Estimated by a model fitted to DFT

Calculations on P63/mmc Co(0001) on Cmc21 MoP2(010) with ML-r2SCAN+rVV10 yield a work of separation of 2.8 J/m². Calculations on YCu5(10-10)/Co2MnGe(100) with ML-r2SCAN+rVV10 yield a work of separation of 3.8 J/m².